Estimates, from a fitted model

# ML-estimated Knoop hardness [gigapascals]; ML-estimated heat conductivity [W/(m K)]; ML-estimated isotropic shear modulus [GPa]
Co$_{12}$O$_5$ (P$\bar{3}$1m, #162), 4.87 16 56
Nd$_2$Si$_2$Se$_7$ (P4$_1$, #76), 2.53 0.71 20.8
Co$_7$Nb$_6$, 13.5 10 87
Ga$_3$Cr$_5$, 4.79 5.5 71
Er$_2$Hf$_2$O$_7$, 13.0 1.8 97
AgI$_3$Br, 0.55 0.36 5.8
Rb0.97Cs0.03F, 0.342 1.7 12.7
Nb0.2575V0.7725Se2, 2.55 2.4 21.2
TaN$_{0.9177}$O$_{0.0093}$, 29.2 66 206
Rb$_9$TbTe$_6$ (I4/mcm, #140), 0.59 0.64 7.0
Ga$_3$Ni$_{21.6}$Fe$_{5.4}$B$_{14}$, 9.0 16 86
Ho6Mg23, 1.40 27 21.7
YAl$_6$, 3.89 39 38.9
BiCs3S3, 0.71 0.48 7.2
PtBr$_2$, 0.95 3.8 8.7
Lu0.06Ni0.94, 2.67 56 78